Formula, Symmetry, Case, Theory, Remark, (+1/0) defect level above the top of the valence band [eV]
ErNaO₂, No. 15, chlorine replacing oxygen, ML-HSE06, further charges may be stable; 4f levels left out, 5.66
WZnO₃F₂, No. 63, aluminum replacing zinc, ML-r2SCAN with HSE06 band edges, further charges may be stable, 4.45
Nb₂ZnBa₃O₉, No. 164, yttrium replacing zinc, ML-r2SCAN with HSE06 band edges, further charges may be stable, 4.07
BaS₃, No. 113, bromine replacing sulfur, ML-HSE06, further charges may be stable, 0.69
MgK₂H₄, No. 139, calcium replacing potassium, ML-r2SCAN with HSE06 band edges, further charges may be stable, 4.29
TaSr₂N₃, No. 15, nitrogen vacancy, ML-r2SCAN with HSE06 band edges, further charges may be stable, 2.60
TaSiAgO₅, No. 12, tungsten replacing tantalum, ML-DD-RSH-CAM, further charges may be stable, 3.18
TiCu₈Si₃S₁₂, No. 1, native titanium interstitial, ML-DD-RSH-CAM, further charges may be stable, 1.88
AgBaTeF, No. 129, scandium replacing silver, ML-DD-RSH-CAM, further charges may be stable, 2.27
ZnSnP14, Pnma, S on P's site, ML-DD-RSH-CAM, further charges may be stable, 1.48
MoBe₃N₄, No. 215, native nitrogen interstitial, ML-HSE06, further charges may be stable, 1.73
ZnGeO3, R-3, Ge vacancy, ML-r2SCAN with HSE06 band edges, further charges may be stable, 1.64
MgSc2S4, Fd-3m, Br on S's site, ML-HSE06, further charges may be stable, 2.60
AlN, No. 136, carbon replacing nitrogen, ML-r2SCAN with HSE06 band edges, further charges may be stable, 0.82
As₄Te₆, No. 82, arsenic-on-tellurium antisite defect, ML-DD-RSH-CAM, further charges may be stable, 0.20
Ru₄Mg₃CaO₁₂, No. 2, antimony replacing ruthenium, ML-r2SCAN with HSE06 band edges, further charges may be stable, 1.19
CrSr₃N₄, No. 31, native nitrogen interstitial, ML-HSE06, further charges may be stable, 0.71
Hf3Ge2Pd5Se15, C2/m, interstitial Pd, ML-r2SCAN+rVV10 with HSE06 band edges, further charges may be stable, 0.52
BaO₂, No. 15, chlorine replacing oxygen, ML-r2SCAN with HSE06 band edges, further charges may be stable, 1.48
BiAsO₃, No. 109, antimony replacing bismuth, ML-r2SCAN with HSE06 band edges, further charges may be stable, 0.94
Mg₂TeSe, No. 122, sulfur replacing selenium, ML-r2SCAN+rVV10 with HSE06 band edges, further charges may be stable, 0.03
AgAlO2, P63/mmc, Si on Al's site, ML-HSE06, further charges may be stable, 2.75
InP, No. 216, phosphorus-on-indium antisite defect, ML-r2SCAN with HSE06 band edges, further charges may be stable, 1.08
AlGaSr₂Se₅, No. 36, lanthanum replacing strontium, ML-HSE06, further charges may be stable, 2.29